These calculated values have been blurred a little, so none is exact.

Note on the Co host with Ta solute at T = 700 K: grain-boundary segregation free energy ΔG_seg with approximate DFT (r2SCAN) is -0.61 eV.
The entry for the Cu host with Re solute at T = 650 K records the approximate DFT (r2SCAN) grain-boundary segregation free energy ΔG_seg as about -0.41 eV.
The grain-boundary segregation free energy ΔG_seg for the Ni host with Re solute at T = 450 K, according to approximate DFT (r2SCAN), is 0.13 eV.
For a system consisting of the Al host with Os solute at T = 650 K, the approximate DFT (r2SCAN) grain-boundary segregation free energy ΔG_seg is about -0.37 eV.
For the Au host with Li solute at T = 500 K, we find the approximate DFT (r2SCAN) grain-boundary segregation free energy ΔG_seg to be -0.18 eV.
The entry for the Al host with W solute at T = 500 K records the approximate DFT (r2SCAN) grain-boundary segregation free energy ΔG_seg as about -0.5 eV.
Checked the approximate DFT (r2SCAN) grain-boundary segregation free energy ΔG_seg for the Ta host with Hf solute at T = 800 K and got about -0.3 eV.
Approximate DFT (r2SCAN) predicts the grain-boundary segregation free energy ΔG_seg for As in Mo at 700 K to be about -1.25 eV.
In approximate DFT (r2SCAN), the grain-boundary segregation free energy ΔG_seg associated with the Pt host with Sn solute at T = 700 K is about -0.4 eV.
For the grain-boundary segregation free energy ΔG_seg for the W host with Mg solute at T = 900 K, the approximate DFT (r2SCAN) value is about -0.6 eV.
Density functional theory with approximate DFT (r2SCAN) puts the grain-boundary segregation free energy ΔG_seg for Se in W at 800 K at -1.67 eV.
Within approximate DFT (r2SCAN), the grain-boundary segregation free energy ΔG_seg for vanadium in W at 850 K comes to about -0.11 eV.
The approximate DFT (r2SCAN) functional places the grain-boundary segregation free energy ΔG_seg for Pd solute in hcp Co at 800 K at about -0.13 eV.
